* SiCu₂Te (I4/mmm): ML-DFT (r2SCAN) bulk resistivity at room temperature 27.3 micro-ohm cm
* ordered RaSi₀.₂₅Ge₀.₇₅O₃ (P4̄): ML-DFT (r2SCAN) estimated VBM–CBM gap 3.95 eV
* CdTeO₂F₂(110) (P2/c): ML-r2SCAN+rVV10 E_vac − E_VBM 7.23 eV
* LiOH(001) (P4/nmm)/Pd₃TaS₄(100) (P4̄3m) heterojunction: ML-r2SCAN+rVV10 with HSE06 band edges valence band step from Pd₃TaS₄ to LiOH -2.18 eV
* a-ITZO (In:Zn:Sn = 62:33:5): ML-r2SCAN+rVV10 (remark: a learned potential made the glass) mass per unit volume 6.55 g cm⁻³
* InP₀.₈₇₅As₀.₁₂₅–AlSb₀.₅As₀.₅ heterointerface, pseudomorphic on InP(001): ML-HSE06 with spin–orbit coupling (remark: this method failed a lab check) valence band step from AlAs₀.₅Sb₀.₅ to InAs₀.₁₂₅P₀.₈₇₅ -0.35 eV
* a-ITZO (In:Zn:Sn = 66:27:7): ML-r2SCAN+rVV10 (remark: a learned potential made the glass) formation energy per atom -1.72 eV atom⁻¹
* Sr3NiRuO6 (R-3c), Ni and Ru on each other's sites, charge: 0: ML-r2SCAN+U formation energy of a pair of neighbouring anti-site defects 1.48 eV